At the ML-DFT-r2SCAN level, Ag4B4Te6SeS in P21 (remark: without LO-TO splitting) shows a highest phonon wavenumber at q = 0 (without LO–TO splitting) of 709 cm^-1.
According to ML-r2SCAN with HSE06 band edges, Fe on the C site (Fe_{C}) in Li2YScC2 in P-4m2 (remark: further charges may be stable) has a (0/1-) defect level above the top of the valence band of 0.94 eV.
At the ML-DFT-r2SCAN level, InGaP2(110) with an YAu overlayer shows a specific interface energy γ_i of -0.62 J/m^2.
According to ML-r2SCAN+rVV10 on a learned potential's paths, Ac migration by the vacancy mechanism in Ac2S3 in Pnma (charge: 3, path: the easiest) has a migration barrier of 1.51 eV.
At the ML-DFT-r2SCAN level, TlBTe3 in Cc shows an electronic part of the relative permittivity at the r²SCAN level of 10.8.
At the ML-DFT-r2SCAN level, Na6Np3V2O18 in R3 shows a bulk modulus B_0 of 54 GPa.
At the ML-DFT-r2SCAN level, a (112) slab of Ti9Al3Cu6Au in P42/ncm shows a WF of 4.08 eV.
According to ML-HSE06+SOC, Zn0.125Mg0.875Se/In0.6875Al0.3125As0.0625P0.9375 on Si0.125Ge0.875(001) (remark: this method failed a lab check) has a valence band offset (first layer relative to the second layer) of -1.13 eV.
At the ML-r2SCAN+rVV10 level, the (112) surface of Ac3GeTe2 in I4/mmm shows a surface energy of 0.68 J/m^2.
At the ML-DFT-r2SCAN level, Ac4La2Ge3S9O6 in Pnma shows an ion-clamped dielectric constant of 5.26.
According to an ML model of the study of a defect (r2SCAN+rVV10, against HSE06's band edges), interstitial C in MgHg2CdSe4 in I-42m (remark: further charges may be stable) has an E_form (mid-gap Fermi level, growth conditions favoring the defect) of 3.95 eV.
At the ML-r2SCAN+rVV10 level, glassy InSiTeSe (atomic ratio In:Si:Te:Se = 14:22:41:23) (remark: a learned potential made the glass) shows a density (d) of 4.53 g cm⁻³.
At the ML-r2SCAN with hybrid band edges level, the amorphous Sn0.6Si0.4O2–4H-SiC interface (remark: a learned potential made the glass; this method failed a lab check) shows an electron injection barrier of -0.93 eV.
At the ML-HSE06+SOC level, Hg0.0625Cd0.0625Mg0.875S/GaAs on In0.875Al0.125As(110) (remark: this method failed a lab check) shows a valence band offset (first layer relative to the second layer) of -1.98 eV.
According to ML-r2SCAN+rVV10, Nb4Se9I4 in P4/nmm has a CBM effective mass of 1.52 mₑ.
According to ML-DFT-r2SCAN, a neutral O vacancy in Sr3Sc2Si3O12 in Ia-3d (O-rich) has a formation enthalpy of 6.44 eV.
According to ML-r2SCAN+U, SrSiVF6 in P-31c has a CBM effective mass of 0.64 mₑ.
According to ML-r2SCAN+rVV10, InGa3S8Cl12 in R32 has a formation energy of -0.90 eV per atom.
According to ML-r2SCAN+rVV10, amorphous Hf70Sr22Y8 oxide (remark: a learned potential made the glass) has an energy of formation of -3.69 eV per atom.
According to ML-r2SCAN+rVV10, an YSi(111)/Ru2B3(10-12) junction (remark: this method failed a lab check) has a work of separation of 3.29 J/m^2.
According to ML-r2SCAN+rVV10 with HSE06 band edges, CuInO2(01-12) on top of IrF3(0001) has a valence band offset (film relative to the substrate) of 0.07 eV.
According to ML-r2SCAN with HSE06's shift, glassy Mg–B–O–N (31.8 at.% Mg, 19.5 at.% B, 24.4 at.% O and 24.4 at.% N) (remark: a learned potential made the glass; this method failed a lab check) has an estimated band gap energy by the Tauc method of 4.15 eV.
According to ML-r2SCAN+rVV10, a (10-10) slab of Zr3Ti2Rh3 in P63/mcm has a WF of 3.89 eV.
At the ML-DFT-r2SCAN level, the (01-11) surface of CuBi2Cr3O6 in P-3m1 shows a WF of 3.93 eV.
According to ML-DFT-r2SCAN, RbCsCdSn in P3m1 has a hole effective mass of 1.13 mₑ.
At the ML-DFT-r2SCAN level, Mo with Mg in solid solution (600 K) shows a GB segregation free energy of -0.52 eV.
According to ML-DFT-r2SCAN, the (001) surface of Sm2MoAg2FeGe4 in P-4m2 has a surface energy of 1.06 J/m^2.
According to ML-r2SCAN+rVV10, a (11-23) slab of Sr4Se3S in R3m has a surface energy of 0.59 J/m^2.
According to ML-r2SCAN+rVV10, Fr4Zr4NbCu3S12 in P222 (remark: without LO-TO splitting) has a highest phonon wavenumber at q = 0 (without LO–TO splitting) of 399 cm^-1.
According to ML-r2SCAN+rVV10 with HSE06 band edges, Cu3Al(001) on top of cubic GeTe(111) (remark: this method failed a lab check) has a barrier height Φ_Bn of 0.35 eV.
According to ML-r2SCAN with HSE06 band edges, a Be interstitial defect (Be_{i}) in Ba3CaGe2 in Ibam (Δμ at the growth limit of lowest defect ΔH_f) (remark: further charges may be stable) has an energy of defect formation with the Fermi level at the gap centre of 0.77 eV.
At the ML-DFT-r2SCAN level, KNa2PO2S2 in C2 shows a CBM effective mass of 0.45 mₑ.